According to ML-r2SCAN+rVV10, ZnB2S4 in #9 has a mean κ$_{lat}$ at room temperature with no phonon–isotope scattering (r2SCAN phonon BTE) of 12.6 W/(m K).
At the ML-r2SCAN meta-GGA level, tricalcium tellurate in No. 9 (at 300 kelvin) shows a monoisotopic lattice thermal conductivity of 3.4 W/(m K).
According to ML-r2SCAN+rVV10, zirconium(IV) molybdate in No. 11 has a mean κ$_{lat}$ at room temperature with no phonon–isotope scattering (r2SCAN phonon BTE) of 2.90 W/(m K).
At the ML-r2SCAN meta-GGA level, In$_{3}$Sn$_{2}$AuS$_{7}$O in No. 109 (at 300 kelvin) shows a monoisotopic lattice thermal conductivity of 0.64 W/(m K).
According to ML-r2SCAN meta-GGA, MnZnCu4Ge2O8 in Cmm2 (temperature: 300) has a mean κ$_{lat}$ at room temperature with no phonon–isotope scattering (r2SCAN phonon BTE) of 4.2 W/(m K).
According to ML-r2SCAN meta-GGA, Ga$_{3}$PSe$_{3}$ in No. 31 (at 300 kelvin) has a monoisotopic lattice thermal conductivity of 8.4 W/(m K).
At the ML-r2SCAN meta-GGA level, Zn$_{3}$Cu$_{4}$Ag$_{2}$Ge$_{3}$S$_{12}$ in No. 33 shows a mean κ$_{lat}$ at room temperature with no phonon–isotope scattering (r2SCAN phonon BTE) of 1.67 W/(m K).
At the ML-r2SCAN meta-GGA level, yttrium sesquisulfide in No. 167 (at 300 kelvin) shows a monoisotopic lattice thermal conductivity of 6.0 W/(m K).
According to ML-r2SCAN meta-GGA, RbMgP in P4/nmm has a mean κ$_{lat}$ at room temperature with no phonon–isotope scattering (r2SCAN phonon BTE) of 4.1 W/(m K).
At the ML-r2SCAN meta-GGA level, copper silver sulfide in No. 62 (at 300 kelvin) shows a monoisotopic lattice thermal conductivity of 0.79 W/(m K).
According to ML-r2SCAN meta-GGA, Rb$_{4}$Pd$_{3}$S$_{9}$ in No. 7 (temperature: 300) has a mean κ$_{lat}$ at room temperature with no phonon–isotope scattering (r2SCAN phonon BTE) of 0.44 W/(m K).
At the ML-r2SCAN meta-GGA level, Hg$_{2}$CdSrSe$_{4}$ in No. 121 shows a mean κ$_{lat}$ at room temperature with no phonon–isotope scattering (r2SCAN phonon BTE) of 0.41 W/(m K).